compound & symmetry & theory & birefringence at a wavelength of 589 nm \\
\hline
SrRb$_2$Se$_2$ & Ibam, No. 72 & ML-r2SCAN+rVV10 shifted to the HSE06 gap & 0.04 \\